At the ML-HSE06 level, ordered TlCdW$_{0.75}$Mo$_{0.25}$Te$_{2}$Cl$_{3}$ (space group R3, no. 146) shows an estimated band-gap energy of 1.54 eV.
At the ML-HSE06 level, Na$_{10}$Be$_{4}$Ge$_{4}$O$_{17}$ (space group P$\bar{4}$3m, no. 215) shows an estimated band-gap energy of 5.21 eV.
According to ML-HSE06, ZrIrSb (space group Cm) has an estimated band-gap energy of 1.58 eV.
According to ML-DD-r²SCANH with spin-orbit coupling, the lithium tin oxide Li$_{6}$Sn$_{2}$O$_{7}$ (space group C2/c, no. 15) has an estimated band-gap energy of 6.47 eV.
At the ML-HSE06 level, the lithium magnesium titanium oxide Li$_{2}$Mg$_{3}$Ti$_{6}$O$_{16}$ (space group P2$_{1}$, no. 4) shows an estimated band-gap energy of 4.92 eV.
At the ML-HSE06 level, Zr2MoO4(TaO4)2 (space group Pbcn) shows an estimated band-gap energy of 4.58 eV.
At the ML-GW (G₀W₀@r²SCAN) level, the indium scandium oxide In$_{3}$ScO$_{6}$ (space group R$\bar{3}$, no. 148) shows an estimated band-gap energy of 4.01 eV.
At the ML-HSE06 level, Cs3WBr2F6 (space group C2/m, monoclinic) shows an estimated band-gap energy of 2.23 eV.